Surrogate-model predictions

{"compound": "zinc-blende GaAs", "system": "Si_As-Te_As pair", "method": "ML-HSE06", "binding energy (positive if they attract) (between neutral defects) [eV]": 1.63}
{"compound": "InGaZnO4", "space_group": "P2/m", "system": "interstitial F as a nearest neighbour of one Sb atom in place of a host Ga atom, an ordered alloy", "method": "surrogate HSE06", "binding energy when E_F lies at the conduction band's bottom [eV]": 0.98}
{"compound": "4H-SiC", "system": "W on Si's site next to interstitial O", "method": "estimated HSE06", "reaction energy gain for W_Si(+1) + O_i(0) → W_Si–O_i(+1) [eV]": 0.8}
{"compound": "2H-AlN", "system": "Sr on Al's site next to interstitial Li", "method": "ML-HSE06", "binding energy in the neutral charge state [eV]": 5.32}
{"compound": "anatase (TiO2)", "system": "nearest-neighbor pair of an extra, interstitial F atom and a Be_i interstitial", "method": "surrogate HSE06", "remark": "shallow levels aren't counted", "+3/+2 charge-state transition energy above the VBM [eV]": 0.66}
{"compound": "alpha-quartz GeO2", "space_group": "P3121", "system": "Si_Ge-Y_Ge complex", "method": "ML-HSE06", "complex binding energy for total charge -1 [eV]": 0.2}
{"compound": "rock-salt TiN", "system": "Pd on the N site paired with a N vacancy", "method": "estimated r2SCAN", "kinetic barrier to long-range diffusion [eV]": 3.47}
{"compound": "ZnSe", "space_group": "F-43m", "system": "Fe_i, q = +1, zinc-blende", "method": "surrogate r2SCAN", "activation energy for migration [eV]": 0.37}
{"compound": "monoclinic ZrO2", "system": "Cl interstitial beside a F_O substitution", "method": "estimated HSE06", "binding energy of the +3 complex [eV]": -0.18}
{"compound": "diamond cubic Si", "space_group": "Fd-3m", "system": "Pt substituting for Si in the first coordination shell of the Ge_Si substitutional defect", "method": "ML-HSE06", "binding energy (positive if they attract) (Fermi level at mid-gap) [eV]": 0.1}
{"compound": "2H-WS2", "system": "nearest-neighbor pair of Ta on the W site and Ba at a W site", "method": "ML-predicted HSE06", "remark": "shallow levels aren't counted", "ε(-1/-2) referenced to the valence band edge [eV]": 1}
{"compound": "baddeleyite-type HfO2", "system": "nearest-neighbour pair of one Ni atom in place of a host Hf atom and W substituting for Hf", "method": "ML-HSE06", "binding energy of the pair in charge state -2 [eV]": 0.14}
{"compound": "hafnon, HfSiO4", "system": "Al_Si-Cu_Hf pair", "method": "estimated HSE06", "binding energy (positive if they attract) (Al_Si(-1) + Cu_Hf(0) → Al_Si–Cu_Hf(-1)) [eV]": 0.75}
{"compound": "SrTiO3", "space_group": "I4/mcm", "system": "+1 state of F interstitial, tetragonal", "method": "ML-r2SCAN", "migration barrier [eV]": 1.7}
{"compound": "β-Ga2O3", "system": "1NN complex of a single Fe interstitial with C substituting for Ga", "method": "ML-predicted HSE06", "Fermi-level-dependent binding energy at the conduction band's bottom [eV]": 1.1}
{"compound": "zincite (ZnO)", "system": "Ca at a site normally held by Zn in the first coordination shell of an interstitial Cr atom", "method": "ML-estimated HSE06", "remark": "shallow levels aren't counted", "thermodynamic charge transition level (+1/0) from the valence band [eV]": 2.41}
{"compound": "HfZrO4", "space_group": "Pc", "system": "Cd on Zr's site next to Lu on Zr's site, an ordered alloy", "method": "surrogate HSE06", "remark": "shallow levels aren't counted", "-1/-3 level, VBM-referenced [eV]": 1.38}
{"compound": "zinc-blende InP", "space_group": "F-43m", "system": "single Ga atom replacing In and substitutional Hf on the In site on neighbouring sites", "method": "ML-estimated HSE06", "binding energy in the neutral charge state [eV]": -0.01}
{"compound": "TiSi2", "space_group": "Fddd", "system": "Si-site Bi with an adjacent Si vacancy, C54", "method": "estimated r2SCAN", "migration barrier [eV]": 1.53}
{"compound": "bulk 2H-MoS2", "system": "Cl on the S sublattice next to an extra Li atom between lattice sites", "method": "ML-HSE06", "E_B (neutral) [eV]": 0.09}
{"compound": "wurtzite GaN", "system": "P substituting for N in the first coordination shell of one Cu atom in place of a host Ga atom", "method": "ML-HSE06", "equilibrium binding energy at the conduction band's bottom [eV]": 0.35}
{"compound": "α-Al2O3", "system": "substitutional Ge on the Al sublattice next to a C_i interstitial", "method": "ML-HSE06", "stabilization energy of the pair in Ge_Al(+1) + C_i(+4) → Ge_Al–C_i(+5) [eV]": -2.19}
{"compound": "A-La2O3", "system": "nearest-neighbor pair of zirconium replacing a lanthanum atom and substitutional tin on the lanthanum sublattice", "method": "ML-predicted HSE06", "remark": "shallow levels aren't counted", "thermodynamic 0/-2 level above the valence band [eV]": 4.71}
{"compound": "h-BN", "space_group": "P63/mmc", "system": "first-neighbour pair formed by the Cu-on-B substitution and a single Sc atom replacing B", "method": "ML-predicted HSE06", "binding energy when E_F lies at mid-gap [eV]": 0.64}
{"compound": "cuprite (Cu2O)", "system": "single Hf atom replacing Cu next to a single Na atom replacing Cu", "method": "ML-HSE06", "binding energy (Fermi level at the conduction band's bottom) [eV]": 0.11}
{"compound": "zinc-blende ZnTe", "system": "Cr at an interstitial site in the first coordination shell of one Ge atom in place of a host Zn atom", "method": "ML-estimated HSE06", "binding energy, neutral complex from neutral partners [eV]": 0.38}
{"compound": "orthorhombic Si2N2O", "system": "nearest-neighbour pair of the Ga-on-Si substitution and interstitial Be", "method": "surrogate HSE06", "binding energy of the neutral pair [eV]": 3.83}
{"compound": "ZnS", "space_group": "F-43m", "system": "interstitial hafnium diffusion, zinc-blende, charge +2", "method": "estimated HSE06", "rate-limiting migration barrier [eV]": 1.32}
{"compound": "ZrSiO4", "space_group": "I41/amd", "system": "Y at a site normally held by Si directly beside a single Ca atom replacing Si", "method": "ML-HSE06", "remark": "shallow levels aren't counted", "-1/-2 transition level relative to the CBM (downward) [eV]": 4.11}
{"compound": "alpha-quartz SiO2", "space_group": "P3221", "system": "Cu atom at an interstitial site beside substitutional Si on the O sublattice", "method": "ML-HSE06", "pair binding energy at total charge 0 [eV]": 3.11}